Surrogate-model predictions

[estimated HSE06 hybrid DFT] wurtzite BeO [P63mc, #186], complex of Si on the Be site and a Li interstitial: E_bind ((Si_Be–Li_i)′′′ formed from Si_Be′′ + Li_i′, isolated defects minus complex) = 2.48 eV
[ML-predicted HSE06 hybrid DFT] ZnGaInO4 [P2/m, #10], complex of a Co interstitial and a F interstitial, ordered alloy: E_bind (Fermi energy at the valence band edge, isolated defects minus complex) = 0.19 eV
[estimated HSE06 hybrid DFT] monoclinic HfO2 [P21/c], Cu on Hf's site next to Mg on Hf's site: E_bind ((Cu_Hf–Mg_Hf)′′′′′ formed from Cu_Hf′′′ + Mg_Hf′′, isolated defects minus complex) = -0.95 eV
[ML-HSE06 hybrid DFT] monoclinic Ga2O3, complex of Si on the O site and Ti on the Ga site: E_bind ((Si_O–Ti_Ga)^••••• formed from Si_O^•••• + Ti_Ga^•, isolated defects minus complex) = -1.27 eV
[ML-predicted HSE06 hybrid DFT] β-Si3N4 [P63/m, #176], complex of Re on the Si site and Zr on the Si site: E_bind (Fermi energy at the valence band edge, isolated defects minus complex) = 0.19 eV
[ML-estimated HSE06 hybrid DFT] Si2N2O [Cmc21], F on N's site next to Hf on Si's site: E_bind ((F_N–Hf_Si)^•• formed from F_N^•• + Hf_Si^×, isolated defects minus complex) = 0.82 eV
[surrogate HSE06 hybrid DFT] wurtzite GaN [P63mc], Li on Ga's site next to interstitial Mn: E_bind ((Li_Ga–Mn_i)′ formed from Li_Ga′′ + Mn_i^•, isolated defects minus complex) = 2.27 eV
[surrogate HSE06 hybrid DFT] cassiterite (SnO2), complex of C on the O site and F on the O site: E_bind (neutral pair from neutral constituents, isolated defects minus complex) = 1.46 eV
[ML-HSE06 hybrid DFT] Si-I, complex of a Co interstitial and a N interstitial: E_bind (neutral pair from neutral constituents, isolated defects minus complex) = 1.79 eV
[ML-estimated HSE06 hybrid DFT] rutile GeO2 [P42/mnm, #136], complex of a H interstitial and a H interstitial: E_bind ((H_i–H_i)^•• formed from H_i^• + H_i^•, isolated defects minus complex) = -0.22 eV
[ML-estimated HSE06 hybrid DFT] ZrHfO4 [Pc, #7], complex of Re on the Hf site and a H interstitial, ordered alloy: E_bind (neutral pair from neutral constituents, isolated defects minus complex) = 1.53 eV
[ML-predicted HSE06 hybrid DFT] bixbyite In2O3 [Ia-3, #206], complex of As on the O site and a K interstitial: E_bind ((As_O–K_i)^•••• formed from As_O^••• + K_i^•, isolated defects minus complex) = -0.79 eV